{"compound": "MnV₄Zn₂Sn₂O₁₅", "space_group": "P1̄", "method": "ML-r2SCAN+U", "estimated E_gap [eV]": 1.15}
{"compound": "MgBe₂H₆", "space_group": "P2₁", "method": "ML-HSE", "estimated E_gap [eV]": 5.89}
{"compound": "NbRuIn (001)", "space_group": "Pmma", "method": "ML-r²SCAN", "work function Φ [eV]": 4.15}
{"compound": "AuHf₅N₆ (110)", "space_group": "I4/mmm", "method": "an ML model of the study of adsorption in HSE06+D4 (starting from r2SCAN's structures)", "energy of adsorption of oxygen from D4-corrected HSE06 [eV]": -0.55}
{"compound": "Y₃Bi₂Te₃", "space_group": "P4/nmm", "method": "ML-r2SCAN+rVV10", "bulk modulus B_0 [GPa]": 60}
{"compound": "non-crystalline Ti₂₃.₉Mg₁₀.₈Y₂.₆O₆₂.₆", "method": "ML-r2SCAN with HSE06's shift", "remark": "a learned potential made the glass; this method failed a lab check", "estimated Tauc band gap [eV]": 4.23}
{"compound": "a-FeSnB (atomic ratio Fe:Sn:B = 67:11:22)", "method": "ML-r²SCAN", "remark": "a learned potential made the glass", "energy of formation from the elements [eV atom⁻¹]": 0.10}
{"compound": "HfO2", "space_group": "Pca21", "system": "interstitial C, in the growth that favours it most", "method": "ML-r2SCAN with HSE06 band edges", "remark": "further charges may be stable", "defect formation energy E^f for a mid-gap Fermi level [eV]": 5.40}
{"compound": "FeZnAs", "space_group": "P4/nmm", "method": "ML-r²SCAN", "shear elastic modulus [GPa]": 40.0}
{"compound": "Ca3W2O9", "space_group": "R-3c", "system": "O vacancy", "method": "ML-r2SCAN with HSE06 band edges", "remark": "further charges may be stable", "ε(1+/0) − E_v [eV]": 3.76}
{"compound": "HoHg (100)/cubic GeTe (100) contact", "method": "ML-r2SCAN+rVV10 with HSE06 band edges", "remark": "this method failed a lab check; 4f levels left out", "barrier height Φ_Bn [eV]": 0.25}
{"compound": "YSc₁₅Sn₃₂", "space_group": "Cm", "method": "ML-r²SCAN", "bulk modulus B_0 [GPa]": 68}
{"compound": "scandium", "space_group": "Fm3̄m", "system": "dilute solid solution of indium", "method": "ML-r²SCAN", "solution energy E_sol (elemental solute reference) [eV]": -1.36}
{"compound": "Ag2AlGaSe4", "space_group": "I-4", "method": "ML-r²SCAN", "electronic dielectric permittivity ε_el (r2SCAN meta-GGA)": 6.87}
{"compound": "Sr₂TiO₄ (001) with an As₂Te₃ (001) overlayer", "method": "ML-r2SCAN+rVV10", "remark": "this method failed a lab check", "ideal work of separation [J m-2]": 0.49}
{"compound": "cubic GaN (110) with a HgCdTe₂ (100) [zincblende (110)] overlayer", "method": "ML-r2SCAN+rVV10", "remark": "this method failed a lab check", "ideal work of separation [J m-2]": 0.78}
{"compound": "Li₄PbGeSe₆", "space_group": "C2", "method": "ML-r²SCAN", "effective mass (holes) [mₑ]": 0.95}
{"compound": "neodymium phosphide", "space_group": "Pnma", "method": "ML-PBEsol + SOC", "room-temperature resistivity [uOhm cm]": 57}
{"compound": "BaScNb₂O₃N₃ (21̄1̄3)", "space_group": "R3", "method": "ML-r²SCAN", "surface energy γ [J m-2]": 1.25}
{"compound": "Ni₂In contact on AlGaN₂ (0001)", "method": "ML-r²SCAN", "areal energy density of the interface [J m-2]": 1.10}
{"compound": "CuLa3Au4", "space_group": "Pm", "method": "ML-r²SCAN", "bulk modulus B_0 [GPa]": 79}
{"compound": "Ba₂Zn(PO₄)₂", "space_group": "Pm", "method": "ML-r²SCAN", "remark": "without LO-TO splitting", "highest Γ-point phonon frequency [cm-1]": 1126}
{"compound": "RbGa₂Al₅O₂N₆", "space_group": "Cmc2₁", "method": "ML-HSE", "estimated E_gap [eV]": 4.30}
{"compound": "CaMg₂ contact on 6H-SiC (0001)", "method": "ML-r²SCAN", "areal energy density of the interface [J m-2]": 1.27}
{"compound": "Sc₆NiRu₅", "space_group": "Immm", "method": "ML-r²SCAN", "bare plasma frequency ω_pl [eV]": 5.68}
{"compound": "a-CuZr (atomic ratio Cu:Zr = 51:49)", "method": "ML-r²SCAN", "remark": "a learned potential made the glass; the modulus is about 15% above a fully relaxed glass's", "E [GPa]": 76}
{"compound": "LuSc16In15O48", "space_group": "R3", "system": "Li on In's site", "method": "ML-HSE", "remark": "further charges may be stable", "ε(0/1-) − E_v [eV]": 0.95}
{"compound": "Zr₆FeAl₂ contact on ZnTe (001)", "method": "ML-r²SCAN", "areal energy density of the interface [J m-2]": 0.04}
{"compound": "amorphous Y24Si24Se26Te26", "method": "ML-r2SCAN+rVV10", "remark": "a learned potential made the glass", "density (d) [g/cm^3]": 4.60}
{"compound": "YIr₂ contact on GaSb (110)", "method": "ML-r²SCAN", "areal energy density of the interface [J m-2]": 0.41}
{"compound": "bilayer NbS3", "method": "ML-r2SCAN+rVV10", "remark": "this method failed a lab check", "W_sep [J m-2]": 0.337}
{"compound": "C7H5O2I", "space_group": "P21", "method": "ML-r2SCAN, quasi-harmonic to first order", "mean linear thermal expansion coefficient at 300 K from r2SCAN [×10⁻⁶ K⁻¹]": 21.2}